# Surrogate-model predictions for possibly hypothetical materials

ML-r2SCAN+rVV10 shifted to the HSE06 gap run on C4H4O4N2 in #14 finished: ideal solar conversion efficiency of a 0.5 micron thick PV cell without phonon-assisted absorption = 4 %
ML-r2SCAN shifted to the HSE06 gap run on WRb2F8 in #44 finished: ideal solar conversion efficiency of a 0.5 micron thick PV cell without phonon-assisted absorption = 0 %
ML-r2SCAN+rVV10 shifted to the HSE06 gap run on AlAsSe3 in #12 finished: ideal solar conversion efficiency of a 0.5 micron thick PV cell without phonon-assisted absorption = 18 %
ML-r2SCAN+U shifted to the HSE06 gap run on MnMoSrO5 in #1 finished: ideal solar conversion efficiency of a 0.5 micron thick PV cell without phonon-assisted absorption = 19 %
ML-r2SCAN shifted to the HSE06 gap run on Zn4RhY in #216 finished: ideal solar conversion efficiency of a 0.5 micron thick PV cell without phonon-assisted absorption = 13 %
ML-r2SCAN shifted to the HSE06 gap + spin-orbit coupling run on PbSbO2At in #63 finished: ideal solar conversion efficiency of a 0.5 micron thick PV cell without phonon-assisted absorption = 21 %
ML-r2SCAN shifted to the HSE06 gap run on W2HgO6 in #12 finished: ideal solar conversion efficiency of a 0.5 micron thick PV cell without phonon-assisted absorption = 10 %
ML-r2SCAN+rVV10 shifted to the HSE06 gap run on C12H12GaIN8Pb in #2 finished: ideal solar conversion efficiency of a 0.5 micron thick PV cell without phonon-assisted absorption = 0 %
ML-r2SCAN shifted to the HSE06 gap run on MgSiPS in #26 finished: ideal solar conversion efficiency of a 0.5 micron thick PV cell without phonon-assisted absorption = 12 %
ML-r2SCAN+rVV10 shifted to the HSE06 gap run on CeSrLi2Te4 in #10 finished: ideal solar conversion efficiency of a 0.5 micron thick PV cell without phonon-assisted absorption = 23 %
ML-r2SCAN shifted to the HSE06 gap run on Fr2ZnMo2Se2O12 in P-1 finished: ideal solar conversion efficiency of a 0.5 micron thick PV cell without phonon-assisted absorption = 0 %
ML-r2SCAN shifted to the HSE06 gap + spin-orbit coupling run on Bi2Ag2LiK3Br12 in #2 finished: ideal solar conversion efficiency of a 0.5 micron thick PV cell without phonon-assisted absorption = 9 %